{"formula": "intermetallic TiCrPt4", "sg": "Pmmm", "xc": "ML-DFT-r2SCAN", "room-temperature resistivity [μΩ·cm]": 26.6}
{"formula": "ScPtSb(110)/Ge(110)", "xc": "ML-r2SCAN+rVV10 with HSE06 band edges", "valence-band offset (ScPtSb minus Ge) [eV]": 0.18}
{"formula": "aluminum nitride (AlN)", "sg": "F-43m", "case": "N vacancy migration, ion charge: -3, path: the easiest", "xc": "ML-r2SCAN on a learned potential's paths", "migration barrier [eV]": 3.19}
{"formula": "Ti3O5", "sg": "Pbam", "case": "(201) surface", "xc": "ML-DFT-r2SCAN", "workfunction [eV]": 3.68}
{"formula": "Pd2Au3SbAl4", "sg": "P-4m2", "xc": "ML-DFT-r2SCAN", "ΔHf [eV atom⁻¹]": -0.47}
{"formula": "intermetallic Dy5Cd", "sg": "C2/m", "case": "Dy–Cd antisite pair, charge: 0", "xc": "ML-DFT-r2SCAN", "energy cost of swapping two nearby atoms [eV]": 1.00}
{"formula": "zirconium (Zr)", "sg": "P6_3/mmc", "case": "indium dissolved at low concentration", "xc": "ML-DFT-r2SCAN", "solution energy relative to the elemental solute [eV]": -0.91}
{"formula": "zirconium aluminum palladium sulfide Zr2Al3PdS10", "sg": "Pm", "xc": "ML-rev-vdW-DF2", "ΔHf [eV atom⁻¹]": -1.14}
{"formula": "Ir(001)/Ta2C(01−12)", "xc": "ML-r2SCAN+rVV10", "remark": "this method failed a lab check", "W_sep [J m⁻²]": 5.28}
{"formula": "potassium phosphate tribasic (K3PO4)", "sg": "P2_13", "xc": "ML-DFT-r2SCAN", "ΔHf [eV atom⁻¹]": -2.36}
{"formula": "cadmium zinc phosphide CdZnP4", "sg": "P4_1", "case": "temperature: 300 K", "xc": "ML-r2SCAN+rVV10", "κL (isotopically pure) [W/m·K]": 9.0}
{"formula": "film of ScAg on 3C-SiC(100)", "xc": "ML-r2SCAN with HSE06 band edges", "remark": "this method failed a lab check", "n-type Schottky barrier height [eV]": 0.24}
{"formula": "Rh(001) on Ta2C(0001) (anti-CdI2 structure)", "xc": "ML-r2SCAN+rVV10", "remark": "this method failed a lab check", "W_sep [J m⁻²]": 6.47}
{"formula": "WSe2(0001) with a WC(10-10) overlayer", "xc": "ML-r2SCAN+rVV10 with HSE06 band edges", "remark": "this method failed a lab check", "n-type Schottky barrier height [eV]": 1.30}
{"formula": "In(001)/1L PbI2 contact", "xc": "ML-r2SCAN+rVV10 with HSE06 band edges", "remark": "this method failed a lab check", "n-type Schottky barrier height [eV]": -0.20}
{"formula": "In0.75Al0.1875Ga0.0625As/AlAs0.25Sb0.75 on GaAs0.8125P0.1875(110)", "xc": "ML-HSE06 + spin-orbit coupling", "remark": "this method failed a lab check", "valence-band offset (In0.75Al0.1875Ga0.0625As minus AlAs0.25Sb0.75) [eV]": -0.33}